Estimated by a model fitted to DFT

estimated r²SCAN+rVV10 run on Ta6S(001)/Ca2Ga2O5(010) interface (remark: this method failed a lab check: work of separation) finished: ideal work of separation = 2.76 J m⁻²
estimated r²SCAN+rVV10 run on Pm-3m NdCd(100) on P4/nmm ThOTe(001) (remark: this method failed a lab check: work of separation) finished: ideal work of separation = 1.26 J m⁻²
estimated r²SCAN+rVV10 run on NbPd3(001)/Nb3Sn(110) interface finished: ideal work of separation = 4.63 J m⁻²
estimated r²SCAN+rVV10 run on TiN(001) on Ti5Si3(10−10) (Mn5Si3 structure) (remark: this method has passed no lab check, and failed one on pairs that react) finished: ideal work of separation = 1.9 J m⁻²